Estimated by a model fitted to DFT

- Fm-3m Pd(111) on C2/m Nb2Se(100): ML-r²SCAN+rVV10 work of separation 3.2 J m-2
- hexagonal NiAs (10-11) on top of cubic BeS (111)A: ML-r²SCAN+rVV10 (remark: this method failed a lab check: work of separation) work of separation 1.2 J m-2
- zircon GdVO4 (110) on top of orthorhombic AlGaN2 (110) [wurtzite (10-10)]: ML-r²SCAN+rVV10 work of separation 1.5 J m-2
- P6/mmm ThIr5(11-21) on Fm-3m Li2Te(111): ML-r²SCAN+rVV10 (remark: this method failed a lab check: work of separation) work of separation 1.6 J m-2
- orthorhombic IrSi (101) on top of ε-Ni3N (10-11): ML-r²SCAN+rVV10 work of separation 4.2 J m-2
- Pnma CoB(001) on R-3c Ga2O3(10-11): ML-r²SCAN+rVV10 (remark: this method failed a lab check: work of separation) work of separation 2.2 J m-2
- tetragonal Ta2Si (101) on top of hexagonal GaN (10-10): ML-r²SCAN+rVV10 (remark: this method failed a lab check: work of separation) work of separation 2.5 J m-2
- I4/mmm Gd2BiO2(103) on Pm-3m MgAu(100): ML-r²SCAN+rVV10 work of separation 1.4 J m-2